1. TiN(100) (Fm-3m)/RbLaSe2(10-14) (R-3m) stack: ML-r2SCAN+rVV10 with HSE06 band edges (remark: this method failed a lab check) n-type barrier height 0.57 eV
2. InGa3S5 [P2_1], at a temperature of 300 K: ML-r²SCAN lattice thermal conductivity κ_l in the absence of isotopic disorder 0.88 W m-1 K-1
3. Cr3H3ZrSnO6 [P-3], (0001) surface: ML-r2SCAN+U+rVV10 ionization potential 5.08 eV
4. NaMn(CO3)2 [P-1]: ML-r2SCAN+U and HSE06 static dielectric constant ε_0 7.5
5. LaCu4Al [F-43m]: ML-PBEsol + spin-orbit coupling resistivity ρ at 300 K 54 μΩ-cm
6. SrTe2O5 [Ima2]: ML-r2SCAN+rVV10 shear modulus G 23.1 GPa
7. GaAs0.8125P0.1875/In0.3125Al0.6875As interface on a (001) In0.375Al0.625As substrate: ML-HSE06 + spin-orbit coupling (remark: this method failed a lab check) VBM of GaAs0.8125P0.1875 relative to In0.3125Al0.6875As 0.45 eV
8. Ni(111) on RhSi(001) (FeSi structure): ML-r2SCAN+rVV10 (remark: this method failed a lab check) work of separation (WoS) 3.77 J m⁻²
9. Sc2Pt5Al [Pbam]: ML-r²SCAN formation energy from the elements -1.23 eV/atom
10. Ba2Co2O5 [Pnma]: ML-r2SCAN+U and HSE06 static dielectric constant ε_0 16.1
11. YSi/AlN(0001) Schottky junction: ML-r²SCAN specific interfacial energy 1.81 J m⁻²
12. monolayer ZrS2 on Ta(111): ML-r2SCAN+rVV10 unrelaxed interfacial cleavage energy 2.98 J m⁻²
13. SrV2O6 [P4_2/mnm], (110)-oriented surface: ML-r2SCAN+rVV10 γ_surf 0.47 J m⁻²
14. LaMnNi11 [C2/m]: ML-r²SCAN estimated band gap 0.00 eV
15. Sc2S3 [P-1], P on S's site, in the growth that favours it most: ML-r2SCAN with HSE06 band edges (remark: further charges may be stable) defect formation enthalpy with the Fermi energy at midgap 1.31 eV
16. ordered Sn0.125Ge0.875Te [R3m], Co incorporated on the Te sublattice: ML-r2SCAN+rVV10 with HSE06 band edges (remark: further charges may be stable) (1−/0) charge transition level above the VBM 0.06 eV
17. Ti2AlN on GaN(10-10): ML-r2SCAN with HSE06 band edges (remark: this method failed a lab check) n-type barrier height 0.62 eV
18. Al0.9375Ga0.0625As0.5625P0.4375/In0.0625Al0.8125Ga0.125As interface on a (001) GaAs substrate: ML-HSE06 + spin-orbit coupling (remark: this method failed a lab check) VBM of Al0.9375Ga0.0625As0.5625P0.4375 relative to In0.0625Al0.8125Ga0.125As -0.26 eV
19. NbPd4Al5 [P4/mmm]: ML-r²SCAN formation energy from the elements -0.78 eV/atom
20. Sc2MgPt2 [Immm], (012) surface: ML-r²SCAN vacuum work function 3.53 eV
21. crystalline AlW on amorphous HfO2 with 7 O/nm² between them: ML-r²SCAN (remark: a learned potential made the glass; this method failed a lab check) Φ_m,eff 3.83 eV
22. Ag2MgSnSeS3 [Cm]: ML-HSE06 with spin-orbit coupling where it matters, averaged at 300 K, over all directions average hole effective mass (HSE06) 0.87 m0
23. Cu(100) (Fm-3m) covered by NdPt2(110) (Fd-3m), coincidence cell 2: ML-r2SCAN+rVV10 (remark: this method failed a lab check) work of interfacial separation 2.96 J m⁻²
24. SnTeSe3 [Cc], F incorporated on the Se sublattice: ML-r2SCAN+rVV10 with HSE06 band edges (remark: further charges may be stable) (1−/0) charge transition level above the VBM 0.60 eV